These calculated values have been blurred a little, so none is exact

CuAu-I ordered GaInAs2 [No. 115], H_i-Te_As complex, atomically ordered alloy | approximate HSE06 | binding energy of the complex ((Te_As–H_i)^2+ formed from Te_As^+ + H_i^+, isolated defects minus complex): -0.42 eV
ferroelectric orthorhombic HfO2, Ti_Hf-C_O complex | approximate HSE06 (remark: the host may rearrange around C_O–Ti_Hf(+4); the host may rearrange around C_O(+4)) | binding energy of the complex ((C_O–Ti_Hf)^4+ formed from C_O^4+ + Ti_Hf^0, isolated defects minus complex): 1.35 eV